ML estimates for possibly hypothetical materials (not simulated directly)

Ti3Sr2 (I4/mmm) by ML-r2SCAN → ε2 at 1.25 eV excluding the intraband (Drude) term 25.9
V₂W₂Al (C2/m) by ML-r2SCAN → ε2 at 1.25 eV excluding the intraband (Drude) term 37.7
Cu3GeS4 (I-42m) by ML-r2SCAN+rVV10 → ε2 at 1.25 eV excluding the intraband (Drude) term 1.06
Co3B2 (P4/mbm) by ML-r2SCAN → ε2 at 1.25 eV excluding the intraband (Drude) term 32.4